Surrogate-model predictions

{"formula": "Cmc21 Cs2Se3(010) on P21/c Ca3WO6(001)", "xc": "ML-estimated r²SCAN+rVV10", "work of interfacial separation [J m-2]": 0.45}
{"formula": "Rb2TeCl6(100)/RuIn3(001) interface", "xc": "ML-estimated r²SCAN+rVV10", "work of interfacial separation [J m-2]": 0.34}